None of the values below was calculated or measured; each is a machine-learned estimate of what the named method would yield. Some random noise has been added.

For the relaxed work of adhesion of the interface between La(001) and wurtzite-type GaN(11-20) containing Al at 1/3 monolayer coverage (remark: this method failed its lab check), ML-estimated r2SCAN+rVV10 yields about 3.0 J/m2.
Based on ML-estimated r2SCAN, the relaxed work of separation (impurity left on the energetically preferred surface) for Ag(111) bonded to TiO2(110) (rutile structure) with 9.6 O atoms per square nanometre in between (remark: not checked against measurements) is estimated at about 0.8 J/m².
Within the ML-estimated r2SCAN approximation, the separation energy per unit area (after relaxation, impurity kept on the side that minimizes the energy) for the Fe(110)/HfC(001) (rock salt structure) junction incorporating 6.7e14 Si atoms per square centimetre (remark: not checked against measurements) takes the value 2.7 J/m².
According to ML-estimated r2SCAN+rVV10, the relaxed separation energy per unit area for Au(001) deposited over Cr at 0.93 monolayer coverage on YF3(111) (β-YF3 structure) (remark: this method failed a lab check: a work of adhesion's change between two substrates) equals 1.2 J/m2.
Result for W(110) on wurtzite-type ZnO(10-10) with 0.57 ML of Al where the two meet (remark: not checked against measurements), ML-estimated r2SCAN level, relaxed separation energy per unit area: about 1.9 J/m2.
Using ML-estimated r2SCAN, we find that the work of separation (relaxed, with the impurity staying on whichever surface gives the lower energy) for rhombohedral trifluoride-type AlF3(01-12) covered first with 1.11 ML of H and then with Pb(111) (remark: not checked against measurements) is about 0.0 J/m².
For the interface between Sn(100) and wurtzite-type GaN(10-10) containing 4.3 atoms/nm² of S (remark: this method failed its lab check), we find the ML-estimated r2SCAN+rVV10 relaxed separation work (lower of the values for leaving the impurity on the film or on the substrate) to be about 1.3 J/m2.
